Compound & Space group & Case & Functional & Remark & Result \\
\hline
SrNi2In2 & P4/nmm & - & ML-r²SCAN & - & imaginary part of the interband dielectric function at 1.25 eV 21.4 \\
In$_{5}$Co & I4/mcm & - & ML-r²SCAN & - & imaginary part of the interband dielectric function at 1.5 eV 47.9 \\
BeZnPN$_{3}$ & Pna2$_{1}$ & - & ML-r²SCAN & - & sum of infrared (IR) band intensities 6711 km/mol \\
hexagonal lithium niobite (0001) covered by tetragonal bismuth oxychloride (001) & - & - & ML-r²SCAN+rVV10 with HSE06 band edges & - & conduction band offset E$_{c}$(BiOCl) − E$_{c}$(LiNbO$_{2}$) -2.85 eV \\
BeZnS2 & P3m1 & - & ML-r²SCAN & - & largest energy harvesting figure of merit e$_{31}$,f²/ε 0.30 GPa \\
Ga$_{6}$V$_{10}$C & P$\bar{3}$1m & - & ML-r²SCAN & - & D(E$_{F}$) 0.601 per eV per atom \\
Fe$_{12}$Pb & I4/mmm & - & ML-r²SCAN & - & magnetisation μ$_{0M}$ 2.125 T \\
NbMg$_{2}$AlN$_{4}$(1 0 0) surface & Pmn2$_{1}$ & - & ML-r²SCAN & - & predicted energy gap at the surface 2.69 eV \\
HfKCsO$_{3}$ & Pnma & - & ML-r²SCAN & - & total magnetic moment per atom 0.000 μB per atom \\
ScF$_{3}$C$_{3}$O$_{6}$ & R3m & - & ML-r²SCAN & - & largest gap in the phonon spectrum 395 cm-1 \\
TiCu/cadmium selenide (000$\bar{1}$) interface & - & - & ML-r²SCAN with HSE06 band edges & this method failed a lab check & Schottky barrier height for holes 1.40 eV \\
CaNb$_{2}$O$_{21}$V$_{6}$ & C2/m & - & ML-r²SCAN shifted to the HSE06 gap & - & Abbe coefficient 13.0 \\
Nb$_{3}$Sc$_{9}$Mg$_{8}$Ge$_{4}$ & P$\bar{6}$2m & - & ML-r²SCAN & - & Young's modulus 106 GPa \\
Ca3Ti2ZrAs6 & C2/m & - & ML-r²SCAN & - & mean imaginary part of the interband dielectric function from 800 to 2500 nm 15.4 \\
InPt$_{5}$Mn$_{2}$ & P4/mmm & - & ML-r²SCAN & - & magnitude of the spin polarisation P at the Fermi energy 6.8 % \\
Al$_{2}$ZnAu$_{2}$Ba & P$\bar{3}$m1 & - & ML-r²SCAN & - & reflectance at 450 nm 57.5 % \\
Pd$_{5}$P$_{4}$S & I4/m & - & ML-r²SCAN & - & longitudinal sound velocity v$_{L}$ 5.19 km s⁻¹ \\
Al$_{2}$ZnIr$_{5}$B$_{2}$ & P4/mbm & neutral vacant Ir site, Ir-rich growth conditions & ML-r²SCAN & - & unrelaxed defect formation energy 2.20 eV \\
Ca3As2O & Pbam & at 300 K & ML-r²SCAN+rVV10 & - & percent 4-phonon contribution to τ⁻¹ of heat-carrying phonons 7.3 \\
CdMgS$_{2}$ & I$\bar{4}$2d & T = 300 K & ML-r²SCAN & - & constant-volume volumetric heat capacity ρc_v 1.55 MJ/(m³ K) \\
Ir$_{2}$CoPt$_{3}$ & P4/mmm & - & ML-r²SCAN & - & Young's modulus 329 GPa \\
GaGe2Si4As & I-42m & at 300 K & ML-r²SCAN & - & median mean free path of heat-carrying phonons 526 nm \\
Al$_{2}$NiMgSr & P2/m & - & ML-r²SCAN & - & reflectance at 633 nm 54.2 % \\
InSc$_{4}$Y$_{2}$Se$_{3}$S$_{2}$ & R$\bar{3}$m & - & ML-r²SCAN & - & minimum Drude plasma frequency over polarization directions 2.12 eV \\